Estimates for ideal, clean interfaces

Calculations on a film of TiB(101) on BeTe(110) with ML-predicted r2SCAN+rVV10 (remark: this method failed a lab check: work of separation) yield a work of interfacial separation of 1.9 J/m^2. With ML-predicted r2SCAN+rVV10, we obtain for the interface between Ca(001) and YSi(010) (remark: this method has passed no lab check, and failed one on pairs that react) a work of separation (WoS) of 1.2 J/m^2. With ML-predicted r2SCAN+rVV10, we obtain for the interface between Nb(110) and SrF₂(110) (remark: this method failed a lab check: a work of adhesion's change between two substrates) a work of separation (WoS) of 0.67 J/m^2. Calculations on a film of NbGe₂(0001) on LuTaO₄(010) with ML-predicted r2SCAN+rVV10 (remark: this method failed a lab check: work of separation) yield a work of interfacial separation of 0.81 J/m^2. With ML-predicted r2SCAN+rVV10, we obtain for Zr(0001) on VC(110) (rock salt structure) (remark: this method has passed no lab check, and failed one on pairs that react) a work of separation (WoS) of 5.7 J/m^2. Calculations on Zr(0001) on OsO2(101) (rutile structure) with ML-predicted r2SCAN+rVV10 (remark: this method has passed no lab check, and failed one on pairs that react) yield a work of separation (WoS) of 5.55 J/m^2. Calculations on a film of TiSi(210) on Mo₂N(101) with ML-predicted r2SCAN+rVV10 yield a work of interfacial separation of 3.88 J/m^2. With ML-predicted r2SCAN+rVV10, we obtain for the interface between Y(0001) and NaCl(001) (remark: this method failed a lab check: a work of adhesion's change between two substrates) a work of separation (WoS) of 0.43 J/m^2. With ML-predicted r2SCAN+rVV10, we obtain for a film of Ni₃S₂(101̄1) on NbRh₃(100) a work of interfacial separation of 3.19 J/m^2. With ML-predicted r2SCAN+rVV10, we obtain for a film of Zr(101̄1) on HfSe₂(0001) (remark: this method failed a lab check: work of separation) a work of interfacial separation of 1.81 J/m^2. Calculations on a film of TiGe₂(010) on Ni(111) with ML-predicted r2SCAN+rVV10 yield a work of interfacial separation of 3.24 J/m^2. With ML-predicted r2SCAN+rVV10, we obtain for P4/mmm SrNb4O6(001) on I4/mmm Ba2ZrO4(001) (remark: this method failed a lab check: work of separation) a work of interfacial separation of 2.37 J/m^2. With ML-predicted r2SCAN+rVV10, we obtain for the interface between Pt₃Sn(111) and W-terminated WC(0001) (remark: this method has passed no lab check, and failed one on pairs that react) a work of separation (WoS) of 4.8 J/m^2. With ML-predicted r2SCAN+rVV10, we obtain for P63mc InN(11-20) on I-42d ZnGeAs2(101) a work of interfacial separation of 1.28 J/m^2. With ML-predicted r2SCAN+rVV10, we obtain for a film of NbGa₃(101) on BeSiN₂(010) (remark: this method failed a lab check: work of separation) a work of interfacial separation of 1.94 J/m^2. With ML-predicted r2SCAN+rVV10, we obtain for a film of 1T'-MoTe₂(001) on ScAuSn(110) (remark: this method failed a lab check: work of separation) a work of interfacial separation of 1.01 J/m^2. With ML-predicted r2SCAN+rVV10, we obtain for P63/mcm Sc5Si3(10-10) on Pm-3m CoAl(110) a work of interfacial separation of 3.68 J/m^2. Calculations on a film of Cu(110) on Ba₂BiSbO₆(112̄0) with ML-predicted r2SCAN+rVV10 (remark: this method failed a lab check: work of separation) yield a work of interfacial separation of 1.39 J/m^2. With ML-predicted r2SCAN+rVV10, we obtain for a film of IrO₂(100) on TiRe(100) a work of interfacial separation of 5.36 J/m^2. With ML-predicted r2SCAN+rVV10, we obtain for a film of NiSb₂(010) on ZnSiN₂(100) (remark: this method failed a lab check: work of separation) a work of interfacial separation of 1.11 J/m^2. Calculations on a film of TiS₃(101̄) on CuInO₂(112̄0) with ML-predicted r2SCAN+rVV10 yield a work of interfacial separation of 0.66 J/m^2. Calculations on a film of Ir(100) on LaNi₂(100) with ML-predicted r2SCAN+rVV10 yield a work of interfacial separation of 4.5 J/m^2. With ML-predicted r2SCAN+rVV10, we obtain for Fddd TiSi2(001) on P-3m1 MgI2(0001) (remark: this method failed a lab check: work of separation) a work of interfacial separation of 0.34 J/m^2. With ML-predicted r2SCAN+rVV10, we obtain for a film of CrB(010) on PtTe(0001) a work of interfacial separation of 2.31 J/m^2. Calculations on P21/c MoO2(100) on Fddd TiSi2(001) with ML-predicted r2SCAN+rVV10 yield a work of interfacial separation of 2.39 J/m^2. Calculations on a film of Ge(110) on LaTaO₄(001) with ML-predicted r2SCAN+rVV10 yield a work of interfacial separation of 0.73 J/m^2. With ML-predicted r2SCAN+rVV10, we obtain for a film of Ti₂GaN(0001) on SiO₂(001) [I4̄2d] (remark: this method failed a lab check: work of separation) a work of interfacial separation of 3.02 J/m^2. With ML-predicted r2SCAN+rVV10, we obtain for a film of Th(100) on KErS₂(101̄4) (remark: this method failed a lab check: work of separation) a work of interfacial separation of 1.16 J/m^2. Calculations on a film of ZnSnP₂(110) on BaSrTi₂O₆(100) [perovskite (110)] with ML-predicted r2SCAN+rVV10 yield a work of interfacial separation of 0.94 J/m^2. Calculations on the interface between Ce(001) and LaOCl(001) with ML-predicted r2SCAN+rVV10 (remark: this method failed a lab check: a work of adhesion's change between two substrates) yield a work of separation (WoS) of 0.77 J/m^2. Calculations on a film of YbHg(111) on NdAlO₃(0001) with ML-predicted r2SCAN+rVV10 (remark: this method failed a lab check: work of separation) yield a work of interfacial separation of 1.55 J/m^2. With ML-predicted r2SCAN+rVV10, we obtain for a film of Lu(0001) on InSiTe₃(0001) (remark: this method failed a lab check: work of separation) a work of interfacial separation of 1.81 J/m^2.